Estimated by a model fitted to DFT

Task: estimate the surrogate hybrid DFT (HSE06) result for the carbon-chromium pair (C(B)–Cr(i)) in h-BN.
Answer: Eb ((C(B)-Cr(i)) (q = +1) from C(B) (q = 0) + Cr(i) (q = +1), > 0 is attractive) 1.36 eV

Q: What does surrogate hybrid DFT (HSE06) give for the manganese-fluorine pair (Mn(Hf)–F(i)) in monoclinic HfO2 in P21/c?
A: The Eb (neutral pair from neutral constituents, > 0 is attractive) is 0.79 eV.

Q: What does ML-estimated hybrid DFT (HSE06) give for Ge on Si's site next to Se on Si's site in 4H-SiC in P63mc?
A: The Eb ((Ge(Si)-Se(Si)) (q = +2) from Ge(Si) (q = 0) + Se(Si) (q = +2), > 0 is attractive) is -0.02 eV.

Q: What does ML-estimated hybrid DFT (HSE06) give for the aluminum-phosphorus pair (Al(In)–P(O)) in cubic In2O3?
A: The Eb ((Al(In)-P(O)) (q = +1) from Al(In) (q = 0) + P(O) (q = +1), > 0 is attractive) is 0.79 eV.

Q: What does ML-estimated hybrid DFT (HSE06) give for the germanium-nitrogen pair (Ge(Ti)–N(O)) in anatase TiO2 in I41/amd?
A: The Eb ((Ge(Ti)-N(O)) (q = +5) from Ge(Ti) (q = 0) + N(O) (q = +5), > 0 is attractive) is 0.56 eV.

Q: What does ML-estimated hybrid DFT (HSE06) give for the germanium-lithium pair (Ge(Al)–Li(i)) in AlN?
A: The Eb ((Ge(Al)-Li(i)) (q = 0) from Ge(Al) (q = -1) + Li(i) (q = +1), > 0 is attractive) is 1.19 eV.

Q: What does ML-predicted hybrid DFT (HSE06) give for F on O's site next to interstitial Fe in monoclinic ZrO2 in P21/c?
A: The Eb ((F(O)-Fe(i)) (q = -1) from F(O) (q = 0) + Fe(i) (q = -1), > 0 is attractive) is 0.6 eV.

Q: What does surrogate hybrid DFT (HSE06) give for migration of the Se(C)–V(C) pair in diamond-cubic C (q=-2)?
A: The migration barrier is 8.38 eV.